# Values estimated by a neural network for real and hypothetical materials (not first-principles results)

When the Al<sub>0.375</sub>In<sub>0.625</sub>P–ZnTe<sub>0.75</sub>S<sub>0.25</sub> heterointerface, strained to GaAs (001) is calculated with ML-HSE06 with spin–orbit coupling (remark: this method failed a lab check), the E<sub>v</sub>(In<sub>0.625</sub>Al<sub>0.375</sub>P) - E<sub>v</sub>(ZnS<sub>0.25</sub>Te<sub>0.75</sub>) is -0.65 eV.
When the GaSb<sub>0.5</sub>As<sub>0.5</sub>–InP heterointerface, strained to In<sub>0.1875</sub>Al<sub>0.8125</sub>As (001) is calculated with ML-HSE06 with spin–orbit coupling (remark: this method failed a lab check), the E<sub>v</sub>(GaAs<sub>0.5</sub>Sb<sub>0.5</sub>) - E<sub>v</sub>(InP) is 0.88 eV.
We ran ML-HSE06 with spin–orbit coupling on the Ga<sub>0.5</sub>Al<sub>0.5</sub>P–GaP<sub>0.375</sub>As<sub>0.625</sub> heterointerface, strained to InP (001) (remark: this method failed a lab check) and found that its E<sub>v</sub>(Al<sub>0.5</sub>Ga<sub>0.5</sub>P) - E<sub>v</sub>(GaAs<sub>0.625</sub>P<sub>0.375</sub>) is -0.42 eV.
When the Cd<sub>0.8125</sub>Zn<sub>0.1875</sub>Se–GaSb<sub>0.5</sub>P<sub>0.5</sub> heterointerface, strained to InP (001) is calculated with ML-HSE06 with spin–orbit coupling (remark: this method failed a lab check), the E<sub>v</sub>(Zn<sub>0.1875</sub>Cd<sub>0.8125</sub>Se) - E<sub>v</sub>(GaP<sub>0.5</sub>Sb<sub>0.5</sub>) is -1.05 eV.